According to ML-r²SCAN+U, a (11-21)-oriented SrPbF6 surface [P31m] (from the bulk band edges) has an ionization potential of 10.06 eV.
At the ML-r²SCAN+rVV10 level, K4As2OSe10 [Pca21] shows a hole mass of 4.2 m_e.
At the ML-HSE06 level, the (101) surface of Ba2GaNbO6 [I4/m] (from the bulk band edges) shows an ionization potential of 5.62 eV.
At the ML-r²SCAN+rVV10 with HSE06 band edges level, a ZrN(100) contact to CdUO4(010) (remark: this method failed a lab check) shows an electron barrier of 0.68 eV.
At the ML-r²SCAN level, Ni6ZnGe [P-6m2] shows a plasma frequency of 3.13 eV.
According to ML-r²SCAN, a (010)-oriented IrIn6 surface [Cmcm] has a work function of 4.09 eV.
At the ML-r²SCAN level, LiLaNb2O8 [P-1] shows a bulk modulus of 84 GPa.
According to ML-r²SCAN, Zn3Cd2In3 [R3m] has a bulk modulus of 53 GPa.
According to ML-r²SCAN+rVV10, the Ta(110)/Y2Si2O7(110) interface (remark: this method failed a lab check) has a work of separation of 1.49 J/m².
At the ML-r²SCAN level, LiCuSe [P63/mmc] shows a bulk modulus of 57 GPa.
According to ML-r²SCAN+rVV10, BiInS3 [Ama2] (remark: without LO-TO splitting) has a highest zone-center phonon of 304 cm-1.
According to ML-r²SCAN, amorphous In0.5Zn0.28Sn0.22O1.47 (remark: a learned potential made the glass) has a static dielectric constant of 15.4.